crystal & functional & remark & electron barrier height [eV] \\
\hline
orthorhombic Cu3Sn (001)/cubic BeSe (100) & ML-r2SCAN+rVV10 with HSE06 band edges & this method failed a lab check & 2.02 \\
Fm-3m NbN(100) on Pnnm OsP2(101) & ML-r2SCAN+rVV10 with HSE06 band edges & this method failed a lab check & 0.84 \\